Machine-learning estimates for materials that may not exist.

Formula	Theory	Remark	Electron barrier [eV]
amorphous Be₀.₉Er₀.₁O₁.₀₅ deposited on GaAs	ML-r2SCAN with hybrid band edges	a learned potential made the glass; this method failed a lab check; 4f levels left out	3.08
amorphous Al₀.₆Ta₀.₄O₁.₉ deposited on SiGe	ML-r2SCAN with hybrid band edges	a learned potential made the glass; this method failed a lab check	1.52
amorphous Nb₀.₈Mg₀.₂O₂.₂ deposited on GaN	ML-r2SCAN with hybrid band edges	a learned potential made the glass; this method failed a lab check	0.96
amorphous Tm₀.₈Y₀.₂O₁.₅ deposited on GaN	ML-r2SCAN with hybrid band edges	a learned potential made the glass; this method failed a lab check; 4f levels left out	1.35
amorphous Hf₀.₆Zn₀.₄O₀.₉₇N₀.₄₂ deposited on single-layer MoS₂	ML-r2SCAN with hybrid band edges	a learned potential made the glass; this method failed a lab check	1.86
amorphous Ti0.8Ga0.2O1.9 on Ge	ML-r2SCAN with hybrid band edges	a learned potential made the glass; this method failed a lab check	1.20
amorphous Al0.8Sc0.2O1.5 on monolayer WSe2	ML-r2SCAN with hybrid band edges	a learned potential made the glass; this method failed a lab check	1.62
amorphous Ho2O3 on GaN	ML-r2SCAN with hybrid band edges	a learned potential made the glass; this method failed a lab check; 4f levels left out	1.23
amorphous SiN₀.₁₉O₁.₇₁ deposited on InGaP₂	ML-r2SCAN with hybrid band edges	a learned potential made the glass; this method failed a lab check	3.77
amorphous Y₀.₇P₀.₃O₁.₈ deposited on Si	ML-r2SCAN with hybrid band edges	a learned potential made the glass; this method failed a lab check	2.49
amorphous Ta0.9Be0.1O2.35 on Ge	ML-r2SCAN with hybrid band edges	a learned potential made the glass; this method failed a lab check	1.63
amorphous Nd₀.₆Ga₀.₄O₀.₉₁N₀.₃₉ deposited on single-layer MoTe₂	ML-r2SCAN with hybrid band edges	a learned potential made the glass; this method failed a lab check; 4f levels left out	1.93
amorphous Al₀.₉Sn₀.₁O₁.₅₅ deposited on InAs	ML-r2SCAN with hybrid band edges	a learned potential made the glass; this method failed a lab check	2.68
amorphous Be₀.₇La₀.₃O₁.₁₅ deposited on Si	ML-r2SCAN with hybrid band edges	a learned potential made the glass; this method failed a lab check	2.26
amorphous Ba₀.₅Zn₀.₅O₀.₇₃N₀.₁₈ deposited on Si	ML-r2SCAN with hybrid band edges	a learned potential made the glass; this method failed a lab check	0.33
amorphous In₀.₉Be₀.₁O₁.₄₅ deposited on GaN	ML-r2SCAN with hybrid band edges	a learned potential made the glass; this method failed a lab check	-1.51
amorphous Hf₀.₇Tb₀.₃O₁.₈₅ deposited on 4H-SiC	ML-r2SCAN with hybrid band edges	a learned potential made the glass; this method failed a lab check; 4f levels left out	0.64
amorphous La0.6Ga0.4O1.5 on GaN	ML-r2SCAN with hybrid band edges	a learned potential made the glass; this method failed a lab check	1.44
amorphous Ge0.7Nb0.3O1.84N0.2 on InGaAs2	ML-r2SCAN with hybrid band edges	a learned potential made the glass; this method failed a lab check	1.83
amorphous Zn₀.₉Sn₀.₁O₁.₁ deposited on single-layer MoS₂	ML-r2SCAN with hybrid band edges	a learned potential made the glass; this method failed a lab check	0.13
amorphous Be₀.₈Si₀.₂O₁.₂ deposited on 4H-SiC	ML-r2SCAN with hybrid band edges	a learned potential made the glass; this method failed a lab check	2.21
amorphous B₀.₅La₀.₅O₀.₉₁N₀.₃₉ deposited on GaN	ML-r2SCAN with hybrid band edges	a learned potential made the glass; this method failed a lab check	1.93
amorphous Ir0.8Al0.2O1.38N0.35 on InGaSb2	ML-r2SCAN with hybrid band edges	a learned potential made the glass; this method failed a lab check	1.78
amorphous B₂Be₂O₅ deposited on GaN	ML-r2SCAN with hybrid band edges	a learned potential made the glass; this method failed a lab check	4.09
amorphous Ga₀.₈In₀.₂O₁.₂₉N₀.₁₄ deposited on 4H-SiC	ML-r2SCAN with hybrid band edges	a learned potential made the glass; this method failed a lab check	-1.67
amorphous In₂Ti₂O₇ deposited on 4H-SiC	ML-r2SCAN with hybrid band edges	a learned potential made the glass; this method failed a lab check	-0.78
amorphous Hf₀.₅Ga₀.₅O₁.₅N₀.₁₇ deposited on Ge	ML-r2SCAN with hybrid band edges	a learned potential made the glass; this method failed a lab check	1.78
amorphous Ga₂O₃ deposited on InGaSb₂	ML-r2SCAN with hybrid band edges	a learned potential made the glass; this method failed a lab check	0.71
amorphous Sc₀.₉Nb₀.₁O₁.₆ deposited on GaN	ML-r2SCAN with hybrid band edges	a learned potential made the glass; this method failed a lab check	1.50
amorphous Ti₂O₃ deposited on GaN	ML-r2SCAN with hybrid band edges	a learned potential made the glass; this method failed a lab check	0.49
amorphous Pr₀.₇Zr₀.₃ON₀.₄₃ deposited on GaN	ML-r2SCAN with hybrid band edges	a learned potential made the glass; this method failed a lab check; 4f levels left out	0.93
amorphous Zr0.9Hf0.1O2 on monolayer WS2	ML-r2SCAN with hybrid band edges	a learned potential made the glass; this method failed a lab check	1.45